{"formula": "Ge/GaP0.875Sb0.125 on GaP(001)", "xc": "ML-HSE06+SOC", "remark": "this method failed a lab check", "conduction band discontinuity ΔE_c (positive if higher in the second layer) [eV]": 0.1}
{"formula": "Al2In4Mo3O18", "sg": "P2, No. 3", "case": "300 K", "xc": "ML-DFT (r2SCAN)", "isotopically pure lattice thermal conductivity [W/m-K]": 5}
{"formula": "film of BaZnO2(01-12) (P3121) on Ca4P2O(001) (I4/mmm)", "xc": "ML-r2SCAN+rVV10 with HSE06 band edges", "valence band discontinuity ΔE_v (positive if higher in the film) [eV]": -2.2}
{"formula": "Sn2AsPSe3S3", "sg": "Pbcm, No. 57", "xc": "ML-HSE06 with spin-orbit coupling", "predicted E_g [eV]": 1.5}
{"formula": "Ti2HfNbO6", "sg": "Fm-3m, No. 225", "case": "(110) facet", "xc": "ML-r2SCAN+rVV10", "work function Φ [eV]": 3.4}
{"formula": "BaAl2S4", "sg": "P4/nbm", "case": "Mg on Al's site", "xc": "ML-hybrid DFT (HSE06)", "remark": "further charges may be stable", "transition level ε(0/-1) measured from the VBM [eV]": 0.8}
{"formula": "Cu2V7S12", "sg": "P-1, No. 2", "xc": "ML-r2SCAN+D4", "B_0 [GPa]": 80}
{"formula": "Sn2Pt5Ga4", "sg": "Fmmm, No. 69", "xc": "ML-DFT (r2SCAN)", "plasma frequency ω_p [eV]": 4.5}
{"formula": "bcc Mo", "case": "single sulfur impurity atom", "xc": "ML-DFT (r2SCAN)", "solution energy relative to the elemental solute [eV]": 1.2}
{"formula": "Ag2CdSiS4", "sg": "Pc, No. 7", "case": "carriers: electrons", "xc": "ML-HSE06 with spin-orbit coupling where it matters, over all directions", "electron effective mass m* [mₑ]": 0.24}
{"formula": "PdSe2", "sg": "P-3m1", "case": "Pd and Se on each other's sites, charge: 0", "xc": "ML-r2SCAN+rVV10", "close anti-site pair energy [eV]": 1.9}
{"formula": "Ti3O(0001) (P-31c)/Mg(0001) (P63/mmc) interface", "xc": "ML-r2SCAN+rVV10", "remark": "this method failed a lab check", "work of separation W_sep [J m⁻²]": 2.5}
{"formula": "film of LaInO3(001) (Pnma) on CuGaS2(101) (I-42d)", "xc": "ML-r2SCAN+rVV10 with HSE06 band edges", "valence band discontinuity ΔE_v (positive if higher in the film) [eV]": -1.9}
{"formula": "Pb(111) on Sr-ended SrZrO3(010) (orthorhombic perovskite structure)", "xc": "ML-r2SCAN+rVV10", "remark": "this method failed a lab check", "work of separation W_sep [J m⁻²]": 0.5}
{"formula": "FrS2AtO8", "sg": "C2/m", "xc": "ML-hybrid DFT (HSE06)", "optical permittivity ε_opt": 2.7}
{"formula": "film of La2TiO5(001) (Pnma) on AlInN2(010) (Pmc21) [wurtzite (10-10)]", "xc": "ML-r2SCAN+rVV10 with HSE06 band edges", "valence band discontinuity ΔE_v (positive if higher in the film) [eV]": -1.4}
{"formula": "Mg2Ag6B", "sg": "Fm-3m, No. 225", "case": "(110) facet", "xc": "ML-DFT (r2SCAN)", "surface formation energy [J m⁻²]": 1.0}
{"formula": "amorphous Sn63Ti21In9Zr7 oxide", "xc": "ML-r2SCAN+rVV10", "remark": "a learned potential made the glass", "mass density ρ_m [g/cm3]": 6.0}
{"formula": "amorphous SiO2/HfO2 with a mixed-oxide dipole layer (50% Rb, 50% Th)", "xc": "ML-DFT (r2SCAN)", "remark": "a learned potential made the glass; this method failed a lab check; the HfO2 is largely crystalline", "threshold voltage shift [V]": -1.20}
{"formula": "Fe4CoOs", "sg": "Cmmm, No. 65", "xc": "ML-DFT (r2SCAN)", "electron-phonon resistivity at 300 K [μΩ-cm]": 15}
{"formula": "Sr2MgS3", "sg": "Pnma, No. 62", "xc": "ML-r2SCAN+rVV10", "isotropic average of the lattice thermal conductivity tensor at 300 K without isotopic disorder (phonon Boltzmann equation, r2SCAN meta-GGA) [W/m-K]": 2.9}
{"formula": "SrTl(110) (Pm-3m)/RbLuSe2(10-11) (R-3m) interface", "xc": "ML-r2SCAN+rVV10", "remark": "this method failed a lab check", "work of separation W_sep [J m⁻²]": 0.6}
{"formula": "Rb3TlI4", "sg": "R-3m", "case": "(11-20) surface", "xc": "ML-r2SCAN+rVV10", "surface formation energy [J m⁻²]": 0.2}
{"formula": "MgPd2La", "sg": "Pnna, No. 52", "case": "(011) facet", "xc": "ML-DFT (PBEsol)", "work function Φ [eV]": 3.0}
{"formula": "TlAcTe2", "sg": "Fm-3m, No. 225", "xc": "ML-r2SCAN+rVV10", "modulus of rigidity [GPa]": 18}
{"formula": "a-Si:H (60 at.% H, mass density 1.895 g cm⁻³)", "xc": "ML-r2SCAN+rVV10", "remark": "a learned potential made the glass", "ΔE_f [eV atom⁻¹]": 0.1}
{"formula": "F-43m SiGe(110) on P21/m V2O5(001)", "xc": "ML-r2SCAN+rVV10 with HSE06 band edges", "valence band discontinuity ΔE_v (positive if higher in the film) [eV]": 2.2}
{"formula": "amorphous indium magnesium germanium oxide (In0.52Mg0.38Ge0.1O1.36)", "xc": "ML-DFT (r2SCAN)", "remark": "a learned potential made the glass", "dielectric constant κ (static)": 13}
{"formula": "YTi4C5", "sg": "I4/m, No. 87", "case": "(001) facet", "xc": "ML-DFT (r2SCAN)", "work function Φ [eV]": 4.3}
{"formula": "Hf2O(AsO4)2", "sg": "C2/m, No. 12", "case": "At on the O site", "xc": "ML-r2SCAN with HSE06 band edges", "remark": "further charges may be stable", "transition level ε(+1/0) measured from the VBM [eV]": 3.5}
{"formula": "AgPd5S8", "sg": "I-4, No. 82", "xc": "ML-DFT (r2SCAN)", "B_0 [GPa]": 92}
{"formula": "VOsIrZn", "sg": "R-3m, No. 166", "xc": "ML-DFT (r2SCAN)", "predicted E_g [eV]": 0.0}